ML-r2SCAN+D3 predicts that a-Si16Ga13Se71 (remark: a learned potential made the glass) has a formation energy of -0.34 eV/atom. ML-r2SCAN+D3 gives amorphous Ge53Si16Se31 (remark: a learned potential made the glass) a formation energy of -0.07 eV/atom. ML-r2SCAN+D3 gives a-As29Ge15Te44Se12 (remark: a learned potential made the glass) a formation energy of 0.06 eV/atom. ML-r2SCAN+D3 gives a-Si11Ge11Se41Te37 (remark: a learned potential made the glass) a formation energy of -0.11 eV/atom.